Estimated by a model fitted to DFT

Crystal & Case & Functional & Remark & Result \\
\hline
4H-SiC & Au occupying one Si site next to a single Sc atom replacing Si & surrogate HSE06 & - & binding energy (positive if they attract) (Au_Si(-1) + Sc_Si(-1) → Au_Si–Sc_Si(-2)) -0.15 eV \\
monoclinic HfO2 & Ca_Hf-Fe_i pair & ML-estimated HSE06 & shallow levels aren't counted & transition level above valence band (-1/-2) 4.21 eV \\